the junction between MgTe and In0.5Al0.5As0.75P0.25 grown on MgTe(110) was studied in ML-HSE06 + SOC, where its estimated second layer's gap equals 0.351 eV.
the junction between GaSb and InP0.6875As0.3125 grown on In0.375Al0.625As(001) was studied in ML-HSE06 + SOC, where its estimated second layer's gap equals 1.03 eV.
Within ML-HSE06 + SOC, the junction between AlP0.125As0.875 and In0.0625Al0.0625Ga0.875As grown on AlAs(001) is found to have an estimated second layer's gap of 1.25 eV.
Within ML-HSE06 + SOC, the junction between Mg0.875Cd0.125S and Al0.1875In0.8125P grown on Si0.6875Ge0.3125(001) is found to have an estimated second layer's gap of 1.68 eV.
Si0.125Ge0.875/Al0.5Ga0.5As on Si(001) was studied in ML-HSE06 + SOC, where its estimated second layer's gap equals 1.40 eV.
the junction between AlAs0.1875P0.625Sb0.1875 and GaP grown on GaAs(001) was studied in ML-HSE06 + SOC, where its estimated second layer's gap equals 1.54 eV.
the junction between InSb0.25As0.75 and Ga0.625Al0.375Sb grown on InAs(001) was studied in ML-HSE06 + SOC, where its estimated second layer's gap equals 1.06 eV.
Within ML-HSE06 + SOC, the junction between Ga0.3125In0.6875As and CdTe0.3125S0.6875 grown on InP(001) is found to have an estimated second layer's gap of 1.25 eV.
Within ML-HSE06 + SOC, the junction between In0.3125Ga0.6875As0.75P0.25 and GaSb0.25As0.75 grown on In0.5625Al0.4375P(001) is found to have an estimated second layer's gap of 0.91 eV.
Within ML-HSE06 + SOC, the junction between GaP0.8125As0.1875 and Al0.4375Ga0.5625As0.75Sb0.25 grown on InP(001) is found to have an estimated second layer's gap of 1.28 eV.
InAs/In0.875Al0.125P on GaAs(001) was studied in ML-HSE06 + SOC, where its estimated second layer's gap equals 1.70 eV.
the junction between Al0.6875Ga0.3125As0.375P0.625 and Ga0.1875Al0.8125As grown on GaAs(001) was studied in ML-HSE06 + SOC, where its estimated second layer's gap equals 1.97 eV.
In0.5625Ga0.4375As/AlAs on InAs(001) was studied in ML-HSE06 + SOC, where its estimated second layer's gap equals 1.12 eV.
Within ML-HSE06 + SOC, the junction between Ga0.5Al0.5As and Zn0.875Cd0.125S0.0625Se0.9375 grown on MgS(001) is found to have an estimated second layer's gap of 2.19 eV.
the junction between Ga0.625In0.375As and In0.25Al0.75As0.875Sb0.125 grown on InP(001) was studied in ML-HSE06 + SOC, where its estimated second layer's gap equals 1.66 eV.
the junction between InSb0.0625As0.9375 and Ga0.25In0.75As grown on In0.25Al0.75As0.75Sb0.25(001) was studied in ML-HSE06 + SOC, where its estimated second layer's gap equals 0.453 eV.